Surrogate-model predictions

We ran ML-predicted r2SCAN+rVV10 on tetragonal molybdenum disilicide (110) on a monoclinic PbTi$_3$O$_7$(001) substrate (remark: this method failed a lab check: work of separation) and found that its work of separation is 1.3 J/m^2. When Pb(001) on BaO-ended BaSnO3(001) (cubic perovskite structure) is calculated with ML-predicted r2SCAN+rVV10 (remark: this method failed a lab check: a work of adhesion's change between two substrates), the work of separation is 0.5 J/m^2. When cubic cesium fluoride (100) on a cubic rubidium hexachloroplatinate (100) substrate is calculated with ML-predicted r2SCAN+rVV10, the work of separation is 0.2 J/m^2. We ran ML-predicted r2SCAN+rVV10 on MgCu2-type YPt$_2$(100) on a hexagonal AuSn(10-10) substrate and found that its work of separation is 2.6 J/m^2. When I-42d ZnGeP2(110) on F-43m NbRuSb(110) is calculated with ML-predicted r2SCAN+rVV10, the work of separation is 2.1 J/m^2. We ran ML-predicted r2SCAN+rVV10 on monoclinic arsenic telluride (100) on a tetragonal barium titanate (100) substrate and found that its work of separation is 0.3 J/m^2. We ran ML-predicted r2SCAN+rVV10 on cubic YIr$_2$(110) on a hexagonal aluminum diboride (0001) substrate and found that its work of separation is 4.7 J/m^2. When hexagonal Ti$_2$GaC(10-10) on a tetragonal zinc fluoride (110) substrate is calculated with ML-predicted r2SCAN+rVV10 (remark: this method failed a lab check: work of separation), the work of separation is 1.4 J/m^2. We ran ML-predicted r2SCAN+rVV10 on Pm-3m YZn(111) on Im-3m Ra(110) and found that its work of separation is 1.3 J/m^2. We ran ML-predicted r2SCAN+rVV10 on Ir(001) on SrMoO3(110) (cubic perovskite structure) (remark: this method has passed no lab check, and failed one on pairs that react) and found that its work of separation is 2.9 J/m^2. We ran ML-predicted r2SCAN+rVV10 on orthorhombic palladium monogermanide (011) on a tetragonal molybdenum dioxide (101) substrate and found that its work of separation is 1.5 J/m^2. We ran ML-predicted r2SCAN+rVV10 on cubic HfRu(111) on a cubic tetrairon nitride (111) substrate and found that its work of separation is 4.2 J/m^2. When tetragonal tantalum tetratelluride (110) on an α-V$_3$S(100) substrate is calculated with ML-predicted r2SCAN+rVV10, the work of separation is 2.1 J/m^2. When Fm-3m LuS(100) on Fm-3m CeO2(110) is calculated with ML-predicted r2SCAN+rVV10 (remark: this method failed a lab check: work of separation), the work of separation is 2.8 J/m^2. We ran ML-predicted r2SCAN+rVV10 on cubic Nb$_3$Pt(110) on a MgCu2-type YNi$_2$(110) substrate and found that its work of separation is 4.7 J/m^2. We ran ML-predicted r2SCAN+rVV10 on simple cubic polonium(100) on a tetragonal boron arsenate (100) substrate (remark: this method failed a lab check: work of separation) and found that its work of separation is 0.4 J/m^2.